{"formula": "C17H9Br2AsO3Pb", "sg": "P-1", "xc": "ML-r2SCAN+rVV10", "effective mass (holes) [m_e]": 6.0}
{"formula": "PtY11F36", "sg": "P1", "xc": "ML-DFT (r2SCAN)", "effective mass (holes) [m_e]": 38}
{"formula": "TiSi4O10", "sg": "P-42_1m", "case": "carriers: holes", "xc": "ML-HSE06 with spin-orbit coupling where it matters, averaged at 300 K, over all directions", "average hole effective mass (HSE06) [m_e]": 2.47}
{"formula": "InTlLi2O4", "sg": "Cmm2", "xc": "ML-DFT (r2SCAN)", "effective mass (holes) [m_e]": 1.93}
{"formula": "TlCs3F6", "sg": "P2_1/c", "xc": "ML-r2SCAN+rVV10, averaged at 300 K", "average hole effective mass [m_e]": 8.3}
{"formula": "DyTb2Na3Te6", "sg": "C2/m", "xc": "ML-r2SCAN+rVV10", "effective mass (holes) [m_e]": 0.53}
{"formula": "InCrO4F", "sg": "C2/c", "xc": "ML-r2SCAN+U", "effective mass (holes) [m_e]": 3.8}
{"formula": "NaNiSbS3", "sg": "P212121", "xc": "ML-DFT (r2SCAN)", "effective mass (holes) [m_e]": 3.5}
{"formula": "CeFr2I4Cl2", "sg": "C2/m", "xc": "ML-r2SCAN+rVV10", "effective mass (holes) [m_e]": 1.59}
{"formula": "AlIrY2H12", "sg": "I-42d", "xc": "ML-DFT (r2SCAN)", "effective mass (holes) [m_e]": 1.48}
{"formula": "Mo3Co4MnLa2Na3O18", "sg": "I4mm", "xc": "ML-r2SCAN+U", "effective mass (holes) [m_e]": 3.7}
{"formula": "BiScRaO6", "sg": "P312", "xc": "ML-DFT (r2SCAN)", "effective mass (holes) [m_e]": 4.4}
{"formula": "SrY4Sn3Te12Au4", "sg": "P-1", "xc": "ML-r2SCAN+rVV10", "effective mass (holes) [m_e]": 0.51}
{"formula": "PtNiNa2K2C4N4", "sg": "P2_1", "xc": "ML-r2SCAN+rVV10", "effective mass (holes) [m_e]": 1.15}
{"formula": "TiPoO4", "sg": "Pc", "xc": "ML-DFT (r2SCAN)", "effective mass (holes) [m_e]": 2.28}
{"formula": "C14H16O4S", "sg": "P2", "xc": "ML-DFT (r2SCAN)", "effective mass (holes) [m_e]": 10.9}
{"formula": "Al8Zn3Si9N22", "sg": "Cmc21", "xc": "ML-DFT (r2SCAN)", "effective mass (holes) [m_e]": 2.62}
{"formula": "Rb5Na15Nb4S16F8", "sg": "Amm2", "xc": "ML-DFT (r2SCAN)", "effective mass (holes) [m_e]": 4.4}
{"formula": "Cs2BaNiH8", "sg": "P-3m1", "xc": "ML-DFT (r2SCAN)", "effective mass (holes) [m_e]": 1.07}
{"formula": "C14H11O4Rb", "sg": "C2/c", "xc": "ML-r2SCAN+rVV10", "effective mass (holes) [m_e]": 10.6}
{"formula": "C3H8NaO6P", "sg": "P2_1/c", "xc": "ML-r2SCAN+rVV10", "effective mass (holes) [m_e]": 12.4}
{"formula": "TiLiCs2Cl6", "sg": "C2/m", "xc": "ML-r2SCAN+U+rVV10", "effective mass (holes) [m_e]": 14.0}
{"formula": "VU2Ba3O9", "sg": "P-3m1", "xc": "ML-r2SCAN+U", "effective mass (holes) [m_e]": 6.4}
{"formula": "FrCsTc2Ag2F12", "sg": "P2", "xc": "ML-DFT (r2SCAN)", "effective mass (holes) [m_e]": 29.9}
{"formula": "Mg3YAs3", "sg": "R-3", "xc": "ML-r2SCAN+rVV10", "effective mass (holes) [m_e]": 0.47}
{"formula": "Pu2LiRb3Se6", "sg": "C2/m", "xc": "ML-r2SCAN+rVV10", "effective mass (holes) [m_e]": 2.95}
{"formula": "Ac3VO7", "sg": "I4122", "xc": "ML-r2SCAN+U", "effective mass (holes) [m_e]": 2.71}
{"formula": "ScBaSe3", "sg": "P2_12_12_1", "xc": "ML-HSE06 with spin-orbit coupling where it matters, averaged at 300 K, over all directions", "average hole effective mass (HSE06) [m_e]": 0.88}
{"formula": "GaAlSi2As2", "sg": "Pmn2_1", "xc": "ML-HSE06 with spin-orbit coupling where it matters, averaged at 300 K, over all directions", "average hole effective mass (HSE06) [m_e]": 0.40}
{"formula": "BaNb2O6", "sg": "P41212", "xc": "ML-DFT (r2SCAN)", "effective mass (holes) [m_e]": 4.0}
{"formula": "TiCaLiF6", "sg": "Cc", "xc": "ML-r2SCAN+U", "effective mass (holes) [m_e]": 39}
{"formula": "albite AlNaSi3O8", "xc": "ML-DFT (r2SCAN)", "effective mass (holes) [m_e]": 8.5}